Surrogate-model predictions

formula & symmetry & system & theory & result \\
\hline
o-HfO$_{2}$ & Pca2$_{1}$ & defect pair of a substitutional scandium impurity at the hafnium site and a substitutional selenium impurity at the oxygen site & estimated HSE06 & binding energy (positive if they attract) (Sc_Hf(-1) + Se_O(+6) → Sc_Hf–Se_O(+5)) 1.91 eV \\
3C-SiC & - & $\mathrm{Ca_{i}}$ diffusion, doubly positive & ML-HSE06 & migration barrier 2.32 eV \\
alpha-quartz SiO2 & P3221 & Re on Si's site next to interstitial O & estimated HSE06 & binding energy (positive if they attract) (Re_Si(0) + O_i(-2) → Re_Si–O_i(-2)) 1.27 eV \\
m-ZrO$_{2}$ & - & defect pair of a substitutional niobium impurity at the zirconium site and a substitutional zinc impurity at the zirconium site & surrogate HSE06 & binding energy (positive if they attract) (Fermi level at the conduction band's bottom) -0.23 eV \\